Please note that all values here are machine-learned estimates of the indicated method's results, not actual calculations or measurements. Some random noise has been added.

For the Ni(111)-on-β-gallia-type Al2O3(100) interface carrying Cl impurities at 6.1e14 cm⁻² (remark: this method failed a lab check: a work of adhesion's change between two substrates), the ML-r2SCAN+rVV10 relaxed separation energy per unit area is about 0.4 J/m2.
This section concerns Se substituting for Si at an interface site in the Cu/Si(111) stack (remark: an idealized interface), whose bulk-to-interface segregation energy in ML-r2SCAN is about -1.6 eV.
Question: For the Cu monovacancy adjacent to the Co_Cu substitutional defect in Cu2O (Pn-3m), what is the pair binding strength (energy by which the neutral pair lies below its separate neutral constituents) in ML-HSE06? Answer: 1.6 eV.
If you need the interfacial segregation energy (energy at the preferred interface site, taking the semiconductor interior as zero) for the Fe3Si/SiGe(110) interface with Sb on the Si sublattice (remark: an idealized interface), ML-r2SCAN gives about -1.76 eV.
The value we adopt for the ML-HSE06 binding energy (separated minus paired, all defects neutral) of a single Co atom replacing In directly beside F at an interstitial site in InGaAs2 (P-4m2) is 0.8 eV.
Property: relaxed interfacial work of separation; system: the Cd(0001)-on-B-ended aluminium diboride-type ScB2(11-21) interface carrying 6.0 atoms of S per square nanometre (remark: not checked against measurements); ML-r2SCAN value: 0.53 J/m2.
For a single Zr atom replacing Ge adjacent to substitutional Pt on the Ge site in germanium, the pair binding energy (energy of the isolated neutral defects minus that of the neutral pair) at the ML-HSE06 level of theory is 1.27 eV.
For an interface holding 3.1 atoms of H per square nanometre between Pt(111) and SnO2(110) (rutile structure) (remark: not checked against measurements), we find the ML-r2SCAN work of separation (relaxed separated slabs minus the joined interface, per unit area, with the impurity on its preferred side) to be 0.79 J/m².
The ML-r2SCAN work of separation (relaxed separated slabs minus the joined interface, per unit area, with the impurity on its preferred side) for Al3Sc(111) on Ta2C(0001) (anti-CdI2 structure) with F at a coverage of 0.25 ML where the two meet (remark: not checked against measurements) is 2.01 J/m2.
Our ML-r2SCAN estimate of the work of separation (relaxed, with the impurity staying on whichever surface gives the lower energy) for the Os(0001)/Pd2Si(11-21) (Fe2P structure) interface after the addition of 1.3e15 atoms/cm² of N (remark: not checked against measurements) is 2.0 J/m2.
When NiAl(110) on ε-TaN-type TaN(11-20) with 9.6e14 Zr atoms per square centimetre between them (remark: this method has passed no lab check, and failed one on pairs that react) is treated with ML-r2SCAN+rVV10, the relaxed work of separation (impurity left on the energetically preferred surface) is about 3.72 J/m2.
ML-r2SCAN+rVV10 relaxed work of separation (cost per unit area of detaching the film, with the impurity on the more favourable face) for the Co(0001)/N-ended δ-MoN-type MoN(11-20) junction incorporating Cl at 8.1 atoms per nm² (remark: this method has passed no lab check, and failed one on pairs that react): 0.7 J/m2.
